Estimated by a model fitted to DFT

A nearest-neighbor pair of a vacant cerium site and tungsten on the cerium site in fluorite CeO2 was studied in estimated HSE06 (remark: shallow levels aren't counted), where its E(-2/-3) − E_VBM equals 3.37 eV.
Within surrogate HSE06, Nb on In's site next to a vacancy of In in zinc-blende InP (remark: shallow levels aren't counted) is found to have a transition level above valence band (0/-1) of 0.65 eV.
Within surrogate r2SCAN, Re_Si with a neighbouring V_Si, q = +3 in 4H-SiC is found to have a migration barrier of 5.13 eV.
Within ML-predicted HSE06, a nearest-neighbor pair of a Mn_Zn substitution and an Ag atom occupying a Zn site in wurtzite ZnO [P63mc] (remark: shallow levels aren't counted) is found to have a transition level above valence band (+1/0) of 0.78 eV.